Neural-network predictions for materials that may not exist:

[ML-r2SCAN+rVV10] Au2MnAlTe4 (I-4, tetragonal): predicted band gap = 0.0 eV
[ML-HSE06+D3] SnV2O7 (R3m): predicted band gap = 4.3 eV
[ML-r2SCAN with HSE06 band edges] LuBiO3 (C2/c, monoclinic), zirconium substituting for lutetium (remark: further charges may be stable): transition level above valence band (+1/0) = 3.4 eV
[ML-r2SCAN+D3] As–S glass (66 at.% As and 34 at.% S) (remark: a learned potential made the glass): predicted gap without tail states = 1.6 eV
[ML-HSE] Ca4Al6CrO16 (I-4, tetragonal): electronic permittivity = 2.6
[ML-HSE] IrP3O9 (P-1), (001) surface, from the bulk band edges: ionization potential = 7.8 eV
[ML-r2SCAN+rVV10] Cmcm BaZnOS(110) on R-3m Ba3P2O8(0001) (remark: this method failed a lab check): work of separation = 0.9 J/m²
[ML-HSE] InAl2As3 (Imm2), As on In's site (remark: further charges may be stable): transition level above valence band (0/-1) = 1.9 eV